Estimates from a network trained on simulations (not calculations)

crystal  space group  case  theory  migration barrier [eV]
SrY2O4  Cmcm  O migration by the vacancy mechanism, charge: -2, path: the easiest  ML-r2SCAN on a learned potential's paths  1.1
tetragonal NSi  I4$_{1}$/amd  Si vacancy (v$_\text{Si}$) diffusion, path: the easiest  ML-r2SCAN on a learned potential's paths  1.6
orthorhombic ScPtGa  Pnma  Pt vacancy (v$_\text{Pt}$) diffusion, path: the easiest  ML-r2SCAN on a learned potential's paths  1.7
hexagonal CdTa$_{4}$O$_{11}$  P6$_{3}$22  Cd vacancy (v$_\text{Cd}$) diffusion, ion charge: 2, path: the easiest  ML-HSE06 on a learned potential's paths  1.5
As2O5  C2/m  O migration by the vacancy mechanism, charge: -2, path: the easiest  ML-HSE06 on a learned potential's paths  1.0
Ba3CaZr4O12  I4mm  Ba migration by the vacancy mechanism, charge: 2, path: the easiest  ML-HSE06 on a learned potential's paths  3.6
orthorhombic Cd$_{2}$Hg$_{2}$Se$_{3}$S  Pmm2  Se diffusing interstitially, path: the easiest  ML-r2SCAN+rVV10 on a learned potential's paths  0.2
Ba5As4AuF8  P-1  F migration by the interstitial mechanism, charge: -1, path: the easiest  ML-HSE06 on a learned potential's paths  0.4
orthorhombic SrNb$_{2}$O$_{6}$  Pbam  O vacancy (v$_\text{O}$) diffusion, ion charge: -2, path: the easiest  ML-r2SCAN on a learned potential's paths  0.6
Y3ErO6  R-3  O migration by the vacancy mechanism, charge: -2, path: the easiest  ML-r2SCAN on a learned potential's paths  1.0
tetragonal SnO$_{2}$  I4$_{1}$/a  O vacancy (v$_\text{O}$) diffusion, path: the easiest  ML-r2SCAN on a learned potential's paths  0.9
tetragonal V$_{3}$SiB$_{6}$O$_{12}$NI  I$\bar{4}$c2  vanadium vacancy (Va$_\text{V}$) diffusion, ion charge: 1, path: the easiest  ML-r2SCAN+U on a learned potential's paths  2.7
orthorhombic Y$_{3}$OsO$_{7}$  Cmcm  Y vacancy (v$_\text{Y}$) diffusion, ion charge: 3, path: the easiest  ML-HSE06 on a learned potential's paths  2.0
fcc Mg  -  Mg vacancy (v$_\text{Mg}$) diffusion, path: the easiest  ML-r2SCAN on a learned potential's paths  0.4
orthorhombic SrCu$_{2}$Te$_{2}$  Pnma  Sr vacancy (v$_\text{Sr}$) diffusion, ion charge: 2, path: the easiest  ML-r2SCAN+rVV10 on a learned potential's paths  1.3
cubic WS$_{2}$  Pm$\bar{3}$n  S diffusing interstitially, path: the easiest  ML-HSE06 on a learned potential's paths  0.3
As2Te3  R-3m  Te migration by the vacancy mechanism, charge: -2, path: the easiest  ML-HSE06 on a learned potential's paths  0.7
BaPdO3  C2/c  O migration by the vacancy mechanism, path: the easiest  ML-r2SCAN on a learned potential's paths  1.3
monoclinic Sc$_{9}$U$_{6}$Cu$_{5}$S$_{30}$  Cm  S vacancy (v$_\text{S}$) diffusion, path: the easiest  ML-r2SCAN on a learned potential's paths  1.0
tetragonal Ca$_{3}$SnSe$_{4}$  P4/mmm  Se diffusing interstitially, path: the easiest  ML-r2SCAN+rVV10 on a learned potential's paths  0.3
VO2  P-3m1  O migration by the vacancy mechanism, charge: -2, path: the easiest  ML-r2SCAN+U+rVV10 on a learned potential's paths  0.6
Pt  Fm-3m  Pt migration by the interstitial mechanism, path: the easiest  ML-r2SCAN on a learned potential's paths  0.7
orthorhombic Bi$_{2}$O$_{2}$(SO$_{4}$)  Pnma  O vacancy (v$_\text{O}$) diffusion, ion charge: 2, path: the easiest  ML-r2SCAN on a learned potential's paths  0.4
BiSbS3  P2/m  S migration by the interstitial mechanism, path: the easiest  ML-r2SCAN+rVV10 on a learned potential's paths  0.6
BeFe4SnS8  F-43m  Be migration by the interstitial mechanism, path: the easiest  ML-r2SCAN on a learned potential's paths  0.6
GaVMo3S8  R3m  Mo vacancy diffusion, ion charge: 2, path: the easiest  ML-HSE06 on a learned potential's paths  2.2
triclinic C$_{6}$H$_{8}$N$_{2}$O$_{6}$  P$\bar{1}$  O vacancy (v$_\text{O}$) diffusion, ion charge: -2, path: the easiest  ML-HSE06 on a learned potential's paths  0.9
cubic Ra$_{2}$PbTiO$_{6}$  Fm$\bar{3}$m  Pb vacancy (v$_\text{Pb}$) diffusion, ion charge: 2, path: the easiest  ML-r2SCAN on a learned potential's paths  3.1
triclinic Na$_{7}$LiSi$_{8}$S$_{8}$N$_{8}$  P$\bar{1}$  S vacancy (v$_\text{S}$) diffusion, ion charge: 2, path: the easiest  ML-HSE06 on a learned potential's paths  1.0
rhombohedral NiF$_{2}$  R$\bar{3}$m  F vacancy (v$_\text{F}$) diffusion, ion charge: -1, path: the easiest  ML-HSE06 on a learned potential's paths  0.7
hexagonal NaNbO$_{3}$  P6$_{3}$/mmc  Na vacancy (v$_\text{Na}$) diffusion, ion charge: 2, path: the easiest  ML-r2SCAN on a learned potential's paths  1.0
cubic Mg$_{8}$Zn$_{4}$Te$_{3}$Se$_{9}$  P$\bar{4}$3m  Mg vacancy (v$_\text{Mg}$) diffusion, ion charge: 2, path: the easiest  ML-r2SCAN+rVV10 on a learned potential's paths  0.8